ML-r²SCAN gives paired Ti-on-Cr and Cr-on-Ti antisites in CrTi₂₃O₄₈ (P1, no. 1) (charge: 0) an energy to exchange two nearby atoms of -0.2 eV.
ML-r²SCAN gives paired B-on-Ti and Ti-on-B antisites in Ti₃B₄ (Ibam, no. 72) (charge: 0) an energy to exchange two nearby atoms of 8.7 eV.
ML-r²SCAN gives F and Sb on each other's sites in Sr2SbF (Fd-3m) (charge: 0) an energy to exchange two nearby atoms of 2.7 eV.
ML-r2SCAN+rVV10 predicts that paired Sb-on-Nd and Nd-on-Sb antisites in NdSbTe₃ (R3m, no. 160) (charge: 0) has an energy to exchange two nearby atoms of -0.1 eV.